Read every value below as a machine-learned estimate of what the stated method would give, not as a calculation or measurement. Some random noise has been added.

Question: For a single Cl interstitial at an interface site in the Sr/Si(110) stack (remark: an idealized interface), what is the segregation energy (best interface site versus semiconductor bulk, negative values favour pile-up) in ML-r2SCAN? Answer: -7.38 eV.
Density functional theory with ML-r2SCAN puts the energy of segregation (dopant at the optimal interface site minus dopant in the semiconductor) for vanadium at an interstitial site at the interface that Si(110) forms with Zr5Ge3 (Mn5Si3 type) (remark: an idealized interface) at about -2.0 eV.
We report the ML-r2SCAN bulk-to-interface segregation energy for Cr at an interstitial site at the interface of Si(001) with an overlayer of Co (remark: an idealized interface) as -2.1 eV.
The short answer is that the ML-r2SCAN dopant segregation energy (positive if the dopant prefers the semiconductor interior to every interface site) for one Co atom in an interstitial position at the interface of Si(111) with an overlayer of WGe2 (remark: an idealized interface) is -1.7 eV.
The segregation energy (best interface site versus semiconductor bulk, negative values favour pile-up) obtained with ML-r2SCAN for the Sn-on-Si substitution at the interface of SiGe(001) with an overlayer of Sr5Si3 (relaxed from COD 8101453) (remark: an idealized interface) is about -0.5 eV.
Estimated interfacial dopant segregation energy for the Zr2Si/Ge(111) interface with the P-on-Ge substitution (remark: an idealized interface) (ML-r2SCAN): -1.6 eV.
The ML-r2SCAN segregation energy (energy change on moving the dopant from inside the semiconductor to its most stable interface site) for the F_i defect at the interface of Si(111) with an overlayer of Ti2Ga3 (remark: an idealized interface) is about -1.7 eV.
